Surrogate-model predictions

According to ML-predicted r²SCAN+rVV10, a P63/mmc NiSb (10-11)/Fm-3m PbS (100) stack (remark: this method failed a lab check: work of separation) has a work of separation of 1.3 J/m².

At the ML-predicted r²SCAN+rVV10 level, a P63/mmc Hf2S (10-10)/Pm-3m RbCaF3 (100) stack (remark: this method failed a lab check: work of separation) shows a work of separation of 0.6 J/m².

According to ML-predicted r²SCAN+rVV10, a P-4m2 InGaAs2 (100) [zincblende (110)]/Pbcn Rh2S3 (010) stack has a work of separation of 1.4 J/m².

According to ML-predicted r²SCAN+rVV10, a film of CuAu (101) on La2SiO5 (100) (remark: this method failed a lab check: a work of adhesion's change between two substrates) has a work of separation of 0.9 J/m².

At the ML-predicted r²SCAN+rVV10 level, a P63/m Nb3Te4 (10-10)/Fm-3m NbN (100) stack shows a work of separation of 1.4 J/m².

At the ML-predicted r²SCAN+rVV10 level, a P63/mmc Mg (10-11)/Imma Zn2SnO4 (001) [spinel (100)] stack (remark: this method failed a lab check: work of separation) shows a work of separation of 1.8 J/m².

According to ML-predicted r²SCAN+rVV10, a Fm-3m TiN (100)/Fd-3m LiGa (100) stack has a work of separation of 1.7 J/m².

According to ML-predicted r²SCAN+rVV10, a P42/mnm CrO2 (100)/P42/mnm RuO2 (101) stack has a work of separation of 1.3 J/m².

At the ML-predicted r²SCAN+rVV10 level, Ama2 Sr2GeSe4(010) on Fd-3m MgSc2S4(110) shows a work of separation of 1 J/m².

At the ML-predicted r²SCAN+rVV10 level, a Pm-3m ThTe (110)/Cc Cu2GeSe3 (010) stack (remark: this method failed a lab check: work of separation) shows a work of separation of 1.9 J/m².

According to ML-predicted r²SCAN+rVV10, P-3m1 PtSe2(0001) on P63/mmc Be(0001) has a work of separation of 0.5 J/m².

According to ML-predicted r²SCAN+rVV10, a P63/mcm Hf5Ge3 (10-10)/Fm-3m Ir (100) stack has a work of separation of 6.1 J/m².